ML estimates for possibly hypothetical materials (not calculations).

Calculations on monoclinic Co6Au2Ti (space group C2/m, no. 12) with ML-DFT-r2SCAN yield a mean imaginary dielectric constant ε₂ due to interband transitions at wavelengths of 800 to 2500 nm of 50.